Predictions of a model fitted to DFT for real and hypothetical materials.

- Sc9NiC3Se4 (space group #63): ML-r2SCAN mean linear thermal expansion at 300 K 10 ppm/K
- ordered Ba0.5Sr0.5O (space group #166): ML-r2SCAN, quasi-harmonic to first order mean linear thermal expansion at 300 K by r2SCAN 14 10⁻⁶/K